Machine-learning estimates, not calculations

With ML-estimated HSE06, we obtain for a Sr_Hf substitution beside P substituting for Hf in monoclinic HfO2 (remark: shallow levels aren't counted) a ε(-3/-5) referenced to the valence band edge of 5.54 eV.
With ML-HSE06, we obtain for the Au_C-In_Si complex in 4H-SiC (space group P63mc) a charge-neutral pair binding energy of 1.83 eV.
Calculations on La on Al's site next to interstitial vanadium (V, which isn't a vacancy) in α-Al2O3 (space group R-3c) with ML-estimated HSE06 yield a binding energy (positive if they attract) (La_Al(0) + vanadium_i(-1) + e⁻ → La_Al–vanadium_i(-2)) of 0.87 eV.